Estimates for ideal, clean interfaces

rhombohedral KPrO$_{2}$(0001) grown on orthorhombic BaCO$_{3}$(001) was studied in estimated r2SCAN+rVV10, where its work of separation (WoS) equals 0.81 J/m².